A fitted model's guesses for materials that may not exist

With ML-r2SCAN+rVV10, we obtain for a-Si$_{0.65}$Mg$_{0.35}$O$_{1.414}$N$_{0.157}$ (remark: a learned potential made the glass) a formation energy of -2.76 eV/atom.